Take the ML-estimated ionization energy of Cs3ReCl7 to be 5.2 electronvolts.